# Machine-learning estimates for real and hypothetical materials (not calculations)

We ran ML-r2SCAN+rVV10 on Al4 Ge1 Si1 Te2 (P3m1) (calculated at 300 K) and found that its lattice thermal diffusivity is 15 mm²/s. We ran ML-r2SCAN+U on Ho1 Ni1 O6 Te1 (P4$_{2}$nm) and found that its elastic constant (C66) is 115 GPa. We ran ML-r²SCAN on Au4 Rh3 Ru9 Y8 (Pmmm) and found that its interband ε2 (0.5 eV) is 76. We ran ML-r²SCAN on Cu4ZnIn (P3m1) and found that its density is 8.8 g/cm³.